ML-HSE06 gives Mg substituting for Al in AlPS4 [#112] (remark: further charges may be stable) a charge-state transition level (0/1−) referenced to the VBM of 0.78 eV. ML-r2SCAN+rVV10 with HSE06 band edges gives ML PdS2/CoSi2(111) (remark: this method failed a lab check) an electron Schottky barrier of 0.76 eV.